# Approximate values from a learned model for known or invented materials (not simulated directly)

Calculations on amorphous Ge<sub>0.1</sub>Sb<sub>0.15</sub>Se<sub>0.75</sub> with an ML model of a learned potential yield a density ρ of 4.54 g cm⁻³.
Calculations on amorphous Ge19As8Te52Se21 with an ML model of a learned potential yield a density ρ of 4.97 g cm⁻³.
Calculations on amorphous Al<sub>0.87</sub>Sr<sub>0.09</sub>Y<sub>0.04</sub>O<sub>1.455</sub> with an ML model of a learned potential yield a density ρ of 3.20 g cm⁻³.
With an ML model of a learned potential, we obtain for amorphous Ge43Sb11S46 a density ρ of 3.85 g cm⁻³.
Calculations on amorphous Ge<sub>0.18</sub>As<sub>0.38</sub>Te<sub>0.08</sub>Se<sub>0.36</sub> with an ML model of a learned potential yield a density ρ of 4.45 g cm⁻³.
With an ML model of a learned potential, we obtain for amorphous Sb45Al26Sr20La9 oxide a density ρ of 4.40 g cm⁻³.
With an ML model of a learned potential, we obtain for amorphous Si69Mg19Y12 oxynitride with 21% N a density ρ of 2.95 g cm⁻³.
Calculations on amorphous Si<sub>0.6</sub>Al<sub>0.34</sub>Mg<sub>0.06</sub>O<sub>1.77</sub> with an ML model of a learned potential yield a density ρ of 2.39 g cm⁻³.
With an ML model of a learned potential, we obtain for amorphous TaSiO<sub>x</sub>N<sub>y</sub> (Ta:Si = 57:43, O:N = 91:9) a density ρ of 5.01 g cm⁻³.
Calculations on amorphous Si<sub>0.39</sub>Se<sub>0.47</sub>S<sub>0.14</sub> with an ML model of a learned potential yield a density ρ of 2.84 g cm⁻³.
Calculations on amorphous Ge18Ga9Se39S34 with an ML model of a learned potential yield a density ρ of 3.43 g cm⁻³.
Calculations on amorphous Al82Sc18 oxynitride with 17% N with an ML model of a learned potential yield a density ρ of 3.14 g cm⁻³.
Calculations on amorphous As<sub>0.13</sub>Sb<sub>0.19</sub>S<sub>0.68</sub> with an ML model of a learned potential yield a density ρ of 3.37 g cm⁻³.
With an ML model of a learned potential, we obtain for amorphous Ga<sub>0.43</sub>Te<sub>0.25</sub>S<sub>0.32</sub> a density ρ of 4.27 g cm⁻³.
With an ML model of a learned potential, we obtain for amorphous Al<sub>0.61</sub>La<sub>0.26</sub>Si<sub>0.08</sub>Sc<sub>0.05</sub>O<sub>1.54</sub> a density ρ of 4.00 g cm⁻³.
Calculations on amorphous As<sub>0.44</sub>S<sub>0.56</sub> with an ML model of a learned potential yield a density ρ of 3.06 g cm⁻³.
Calculations on amorphous Ga<sub>0.15</sub>Ge<sub>0.09</sub>Sb<sub>0.07</sub>Se<sub>0.69</sub> with an ML model of a learned potential yield a density ρ of 4.51 g cm⁻³.
With an ML model of a learned potential, we obtain for amorphous Ga<sub>0.28</sub>Ge<sub>0.16</sub>Si<sub>0.12</sub>Te<sub>0.44</sub> a density ρ of 4.86 g cm⁻³.
Calculations on amorphous SiAlYO<sub>x</sub>N<sub>y</sub> (Si:Al:Y = 75:20:5, O:N = 80:20) with an ML model of a learned potential yield a density ρ of 2.66 g cm⁻³.
Calculations on amorphous Ga<sub>0.15</sub>Si<sub>0.06</sub>Te<sub>0.61</sub>Se<sub>0.18</sub> with an ML model of a learned potential yield a density ρ of 5.08 g cm⁻³.
Calculations on amorphous TaSiO<sub>x</sub>N<sub>y</sub> (Ta:Si = 60:40, O:N = 66:34) with an ML model of a learned potential yield a density ρ of 5.73 g cm⁻³.
With an ML model of a learned potential, we obtain for amorphous Ga<sub>0.11</sub>Ge<sub>0.09</sub>Si<sub>0.05</sub>Se<sub>0.75</sub> a density ρ of 4.04 g cm⁻³.
With an ML model of a learned potential, we obtain for amorphous Si<sub>0.59</sub>Al<sub>0.24</sub>Sc<sub>0.17</sub>O<sub>1.795</sub> a density ρ of 2.53 g cm⁻³.
With an ML model of a learned potential, we obtain for amorphous SiSrTiO<sub>x</sub>N<sub>y</sub> (Si:Sr:Ti = 64:29:7, O:N = 74:26) a density ρ of 3.25 g cm⁻³.
Calculations on amorphous As<sub>0.36</sub>Sb<sub>0.14</sub>Se<sub>0.13</sub>S<sub>0.37</sub> with an ML model of a learned potential yield a density ρ of 3.84 g cm⁻³.
With an ML model of a learned potential, we obtain for amorphous La<sub>0.47</sub>Si<sub>0.37</sub>Ti<sub>0.16</sub>O<sub>1.765</sub> a density ρ of 4.68 g cm⁻³.
Calculations on amorphous TeYTaO<sub>x</sub>N<sub>y</sub> (Te:Y:Ta = 47:38:15, O:N = 75:25) with an ML model of a learned potential yield a density ρ of 5.51 g cm⁻³.
Calculations on amorphous Al<sub>0.54</sub>Sr<sub>0.34</sub>Si<sub>0.12</sub>O<sub>1.39</sub> with an ML model of a learned potential yield a density ρ of 3.39 g cm⁻³.
With an ML model of a learned potential, we obtain for amorphous Al51Se49 oxide a density ρ of 3.26 g cm⁻³.
Calculations on amorphous Sc42Sb40Ta18 oxynitride with 40% N with an ML model of a learned potential yield a density ρ of 5.45 g cm⁻³.
With an ML model of a learned potential, we obtain for amorphous SiTiLaO<sub>x</sub>N<sub>y</sub> (Si:Ti:La = 87:9:4, O:N = 94:6) a density ρ of 2.45 g cm⁻³.
With an ML model of a learned potential, we obtain for amorphous As<sub>0.16</sub>Te<sub>0.25</sub>Se<sub>0.48</sub>S<sub>0.11</sub> a density ρ of 4.49 g cm⁻³.